Formula, Space group, System, Theory, Remark, Result
tetragonal Ag2HgGeTe4, I-42m, (001) face, an ML model of the study of adsorption in HSE06+D4 (starting from r2SCAN+rVV10's structures), -, adsorption energy of S by HSE06+D4 0.8 eV
amorphous 74.3TiO2–9.3La2O3–16.4GeO2 (mol%), -, -, ML-r2SCAN+rVV10, a learned potential made the glass, density 4.5 g/cm³
ScIn3 on GaN(10-10), -, -, ML-r2SCAN with HSE06 band edges, this method failed a lab check, electron barrier 0.6 eV
Ti3CrCd2O, C2/m, -, ML-r²SCAN, -, plasma frequency 2.1 eV
Yb on 6H-SiC(000-1), -, -, ML-r2SCAN with HSE06 band edges, this method failed a lab check, electron barrier 2.0 eV
monoclinic KBa3Ta2Sn2PO15, Cm, -, ML-r²SCAN, -, bulk modulus 134 GPa
trigonal PuMg2Bi2, P-3m1, -, ML-r2SCAN+rVV10, -, estimated band gap 0.0 eV
MoPt2Si3 on diamond(111), -, -, ML-r²SCAN, -, interface energy 3.1 J/m²
monoclinic NbCrSi4N8, P2_1/m, -, ML-HSE, -, estimated band gap 1.7 eV
Ba5Pd4, C2/m, -, ML-r²SCAN, -, estimated band gap 0.0 eV
interface of In0.25Al0.1875Ga0.5625As with In0.125Al0.625Ga0.25As on GaAs(110), -, -, ML-HSE06 with spin–orbit coupling, this method failed a lab check, hole barrier from the first layer into the second 0.3 eV
tetragonal CoS, P4_2/mnm, -, ML-r²SCAN, -, formation energy -0.4 eV/atom
bilayer La2PBr2, -, -, ML-r2SCAN+rVV10, this method failed a lab check, work of separation 0.20 J/m²
amorphous Si87Ti13 oxide, -, -, ML-r²SCAN, a learned potential made the glass, estimated gap with tail states 4.0 eV
Ba2Mn9AgGe3, Pm-3n, -, ML-PBEsol with spin–orbit coupling, -, resistivity at 300 K 180 μΩ cm
Zr2TaC2, C2/c, (11-1) surface, ML-r²SCAN, -, work function 3.3 eV
triclinic Ac4Si3B8W3O9, P-1, -, ML-r²SCAN, -, shear modulus 85 GPa
monoclinic Ba8Li4Si13Bi4H12O4, P2_1/m, -, ML-HSE, -, estimated band gap 1.1 eV
hexagonal AlN(11-20)/hexagonal BN(0001) junction, -, -, ML-r2SCAN+rVV10 with HSE06 band edges, -, valence offset (film less substrate) 0.0 eV
RuAl(110) on MgTiO3(0001) (ilmenite structure), -, -, ML-r2SCAN+rVV10, this method failed a lab check, work of separation 0.9 J/m²
amorphous SiO2/HfO2 interface modified by an oxide layer of 75 at.% Ca and 25 at.% Ba on a cation basis, -, -, ML-r²SCAN, a learned potential made the glass; this method failed a lab check; the HfO2 is largely crystalline, threshold shift -1.05 V
1L BiOBr/Bi(0001) interface, -, -, ML-r2SCAN+rVV10, -, unrelaxed work of separation 0.3 J/m²
Ho4Sn3Mo3O18, Cmmm, -, ML-r²SCAN, without LO-TO splitting, highest zone-center phonon 782 cm-1
monoclinic LiB3O2N2, C2/m, (100) face, ML-r²SCAN, -, surface energy 0.2 J/m2